Estimated by a model fitted to DFT

| Formula | Functional | Remark | Result |
|---|---|---|---|
| film of I4/m Ti4O5(001) on Fm-3m TiN(100) | ML-predicted r²SCAN+rVV10 | - | work of separation (WoS) 3.32 J/m² |
| film of C2/c ZrMo2O8(20-1) on Fd-3m Si(111) | ML-predicted r²SCAN+rVV10 | - | work of separation (WoS) 2.28 J/m² |
| film of I4/mcm W2B(001) on P63/mmc InGaO3(0001) | ML-predicted r²SCAN+rVV10 | this method failed a lab check: work of separation | work of separation (WoS) 3.15 J/m² |
| film of P6422 TaSi2(0001) on R-3m RbTbSe2(10-14) | ML-predicted r²SCAN+rVV10 | this method failed a lab check: work of separation | work of separation (WoS) 0.98 J/m² |
| film of Fm-3m Rh(100) on Fm-3m SrF2(110) | ML-predicted r²SCAN+rVV10 | this method failed a lab check: work of separation | work of separation (WoS) 0.59 J/m² |
| Nb(110)/YAlO3(001) stack | ML-predicted r²SCAN+rVV10 | this method failed a lab check: a work of adhesion's change between two substrates | interfacial cleavage energy 2.08 J/m² |
| film of Cmcm NiB(010) on C2/m Pt3Si(11-1) | ML-predicted r²SCAN+rVV10 | - | work of separation (WoS) 3.01 J/m² |
| film of Pm-3m VTc(111) on I41/amd Sn(110) | ML-predicted r²SCAN+rVV10 | - | work of separation (WoS) 3.47 J/m² |
| film of P31c Si3N4(10-10) on Cmc21 Ag5SbS4(010) | ML-predicted r²SCAN+rVV10 | - | work of separation (WoS) 1.12 J/m² |
| Pm-3m Ca3SnO(100) on P-31m CdAs2O6(10-10) | ML-predicted r²SCAN+rVV10 | - | work of separation (WoS) 2.01 J/m² |
| film of Fm-3m Cu(100) on F-43m BeS(100) | ML-predicted r²SCAN+rVV10 | this method failed a lab check: work of separation | work of separation (WoS) 1.42 J/m² |
| film of Pm-3m Ti3AlC(111) on Pna21 ZnCl2(110) | ML-predicted r²SCAN+rVV10 | this method failed a lab check: work of separation | work of separation (WoS) 1.6 J/m² |